# Machine-learning estimates (not first-principles results)

With ML-HSE06 + spin-orbit coupling, we obtain for In0.5Ga0.5As0.875Sb0.125/In0.8125Al0.1875As on InAs(001) (remark: this method failed a lab check) an electron barrier from the first layer into the second of 0.1 eV.

With ML-HSE06 + spin-orbit coupling, we obtain for the junction between Si0.28125Ge0.71875 and GaAs0.5625Sb0.4375 on a (001) InP substrate (remark: this method failed a lab check) an electron barrier from the first layer into the second of 0.2 eV.